Estimated by a model fitted to DFT

crystal  functional  ideal work of separation (W_sep) [J m⁻²]
tetragonal Mo5Ge3(100) on top of tetragonal Co2B(101)  ML-predicted r2SCAN+rVV10  3.02
hexagonal YCu5(11-21) on top of orthorhombic TiB(210)  ML-predicted r2SCAN+rVV10  3.58